Surrogate-model predictions

estimated r²SCAN+rVV10 gives orthorhombic Te2SO7 (010) grown on rhombohedral Ca2PI (10-14) a work of separation of 0.31 J m-2.
estimated r²SCAN+rVV10 gives cubic SrF2 (110) grown on trirutile Bi2MgO6 (110) a work of separation of 0.81 J m-2.
estimated r²SCAN+rVV10 gives Pnnm CaBr2(010) on P63mc CdS(10-10) a work of separation of 0.63 J m-2.
estimated r²SCAN+rVV10 gives Pm-3m LuPd(110) on R-3m PtCoO2(0001) a work of separation of 5.34 J m-2.